Estimates for ideal, clean interfaces

When the Ce(111)/LaScO3(010) (orthorhombic perovskite structure) interface is calculated with ML-estimated r²SCAN+rVV10 (remark: this method failed a lab check: a work of adhesion's change between two substrates), the interfacial work of separation is 2 J/m².

We ran ML-estimated r²SCAN+rVV10 on P42/mnm CoF2(101) on R-3c Al2O3(0001) and found that its interfacial work of separation is 0.9 J/m².

When cubic PdCu3(100)/cubic MgPd(100) is calculated with ML-estimated r²SCAN+rVV10, the interfacial work of separation is 3.22 J/m².

We ran ML-estimated r²SCAN+rVV10 on Cmcm NiB(111) on Fm-3m YH2(110) and found that its interfacial work of separation is 2.22 J/m².

When cubic LiZn(100)/hexagonal MgB2(10-11) is calculated with ML-estimated r²SCAN+rVV10, the interfacial work of separation is 1.89 J/m².

When CrB-type NiB(111)/trigonal Sb2Te(0001) is calculated with ML-estimated r²SCAN+rVV10, the interfacial work of separation is 1.04 J/m².

When Cmcm VB(010) on Pnma FeB(110) is calculated with ML-estimated r²SCAN+rVV10, the interfacial work of separation is 5.01 J/m².

We ran ML-estimated r²SCAN+rVV10 on Pu2C3-type Y2C3(110)/Nowotny–Juza LiZnP(110) (remark: this method failed a lab check: work of separation) and found that its interfacial work of separation is 1.84 J/m².

We ran ML-estimated r²SCAN+rVV10 on tetragonal MgF2(100)/orthorhombic Ca2Si(001) and found that its interfacial work of separation is 0.77 J/m².

We ran ML-estimated r²SCAN+rVV10 on tetragonal HfH2(101)/rhombohedral Al2O3(01-12) (remark: this method failed a lab check: work of separation) and found that its interfacial work of separation is 1.18 J/m².

We ran ML-estimated r²SCAN+rVV10 on orthorhombic Pd3S(001)/tetragonal CuGaS2(110) (remark: this method failed a lab check: work of separation) and found that its interfacial work of separation is 1.36 J/m².

We ran ML-estimated r²SCAN+rVV10 on rhombohedral GeTe(11-20)/orthorhombic Sr2SnS4(100) and found that its interfacial work of separation is 0.49 J/m².

When trigonal MgBr2(0001)/rhombohedral RbNdO2(0001) is calculated with ML-estimated r²SCAN+rVV10, the interfacial work of separation is 0.2 J/m².

We ran ML-estimated r²SCAN+rVV10 on Pnma ZrGe(001) on F-43m AlP(110) (remark: this method failed a lab check: work of separation) and found that its interfacial work of separation is 1.4 J/m².

When the V(110)/YB2(10−11) (aluminium diboride structure) interface is calculated with ML-estimated r²SCAN+rVV10 (remark: this method has passed no lab check, and failed one on pairs that react), the interfacial work of separation is 3.74 J/m².

When hexagonal WN(10-10)/Cu3Au-type NbIr3(110) is calculated with ML-estimated r²SCAN+rVV10, the interfacial work of separation is 3.17 J/m².

When hexagonal Hf5Ge3(10-10)/cubic TiIr3(110) is calculated with ML-estimated r²SCAN+rVV10, the interfacial work of separation is 5.65 J/m².

When Fe2P-type Pd2Si(11-21)/cubic ZrIr3(111) is calculated with ML-estimated r²SCAN+rVV10, the interfacial work of separation is 4.14 J/m².

We ran ML-estimated r²SCAN+rVV10 on cubic La(111)/rhombohedral Ti8C5(0001) and found that its interfacial work of separation is 3.22 J/m².

We ran ML-estimated r²SCAN+rVV10 on cubic LuMg(100)/α-Co2Si(001) and found that its interfacial work of separation is 4.32 J/m².

When P63/mmc Zr3Al3C5(0001) on Fm-3m Co2MnGa(110) is calculated with ML-estimated r²SCAN+rVV10, the interfacial work of separation is 3.34 J/m².

We ran ML-estimated r²SCAN+rVV10 on cubic La(100)/cubic Laves phase NdMg2(111) and found that its interfacial work of separation is 1.73 J/m².

When tetragonal Pd4Se(110)/face-centered cubic Au(111) is calculated with ML-estimated r²SCAN+rVV10, the interfacial work of separation is 2.65 J/m².

We ran ML-estimated r²SCAN+rVV10 on P213 RhSi(110) on Fm-3m Pd(110) and found that its interfacial work of separation is 4.21 J/m².

We ran ML-estimated r²SCAN+rVV10 on trigonal MgBr2(0001)/rhombohedral Bi2Te2Se(0001) and found that its interfacial work of separation is 0.19 J/m².

We ran ML-estimated r²SCAN+rVV10 on Fd-3m SrPd2(110) on Cmcm Hf3AlN(001) and found that its interfacial work of separation is 3.08 J/m².

When P63/mmc Hf3Al3C5(0001) on Fdd2 Ba3P4(100) is calculated with ML-estimated r²SCAN+rVV10 (remark: this method failed a lab check: work of separation), the interfacial work of separation is 1.62 J/m².

We ran ML-estimated r²SCAN+rVV10 on antifluorite Rh2P(111)/hexagonal WC(10-10) and found that its interfacial work of separation is 3.66 J/m².

We ran ML-estimated r²SCAN+rVV10 on cubic Ca(100)/L12 ThRh3(110) and found that its interfacial work of separation is 3.09 J/m².

When orthorhombic Ag3Sn(001)/cubic KBr(100) is calculated with ML-estimated r²SCAN+rVV10 (remark: this method failed a lab check: work of separation), the interfacial work of separation is 0.33 J/m².

We ran ML-estimated r²SCAN+rVV10 on body-centered cubic Mo(111)/cubic ZrMo2(100) and found that its interfacial work of separation is 4.68 J/m².

When tetragonal Sn(101)/CsCl-type TbMg(100) is calculated with ML-estimated r²SCAN+rVV10, the interfacial work of separation is 2.47 J/m².